Predictions of a model fitted to DFT for known or invented materials

ML-r2SCAN meta-GGA run on Co0.72B0.2Fe0.08 metallic glass (remark: a learned potential made the glass; the modulus is about 15% above a fully relaxed glass's) finished: Young modulus = 179 GPa
ML-r2SCAN+rVV10 run on a-Al0.75P0.19Si0.06O1.72 (remark: a learned potential made the glass) finished: Young modulus = 117 GPa
ML-r2SCAN+rVV10 run on glassy (SnO₂)₀.₇₇₆(Ta₂O₅)₀.₁₇₆(ZnO)₀.₀₄₇ (remark: a learned potential made the glass) finished: Young modulus = 116 GPa
ML-r2SCAN+rVV10 run on a-Nb0.41Sb0.35Se0.24 (remark: a learned potential made the glass) finished: Young modulus = 63 GPa
ML-r2SCAN+rVV10 run on non-crystalline lithium silicon germanium oxide (Li₀.₄₅Si₀.₃₂Ge₀.₂₃O₁.₃₂₅) (remark: a learned potential made the glass) finished: Young modulus = 70 GPa
ML-r2SCAN+rVV10 run on a-Sn0.65La0.19W0.16O2.06 (remark: a learned potential made the glass) finished: Young modulus = 98 GPa
ML-r2SCAN+rVV10 run on a-Ga0.73Nb0.27O1.77 (remark: a learned potential made the glass) finished: Young modulus = 92 GPa
ML-r2SCAN+rVV10 run on a-Sn0.57Si0.23Zn0.15In0.05O1.82 (remark: a learned potential made the glass) finished: Young modulus = 104 GPa
ML-r2SCAN+rVV10 run on amorphous In78W17Si5 oxide (remark: a learned potential made the glass) finished: Young modulus = 91 GPa
ML-r2SCAN meta-GGA run on Au0.46Ta0.25Fe0.18Y0.11 metallic glass (remark: a learned potential made the glass; the modulus is about 15% above a fully relaxed glass's) finished: Young modulus = 90 GPa
ML-r2SCAN+rVV10 run on a-Se0.59Si0.33As0.08 (remark: a learned potential made the glass) finished: Young modulus = 15.3 GPa
ML-r2SCAN+rVV10 run on a-Hf0.96Ta0.04Ox (remark: a learned potential made the glass) finished: Young modulus = 150 GPa
ML-r2SCAN+rVV10 run on a-La0.75Ga0.18Ti0.07O1.54 (remark: a learned potential made the glass) finished: Young modulus = 82 GPa
ML-r2SCAN+rVV10 run on a-La0.49Hf0.34Si0.17O1.76 (remark: a learned potential made the glass) finished: Young modulus = 94 GPa
ML-r2SCAN+rVV10 run on amorphous Si34Te39S27 (remark: a learned potential made the glass) finished: Young modulus = 15.4 GPa
ML-r2SCAN+rVV10 run on amorphous Ti58Zn25S17 oxide (remark: a learned potential made the glass) finished: Young modulus = 91 GPa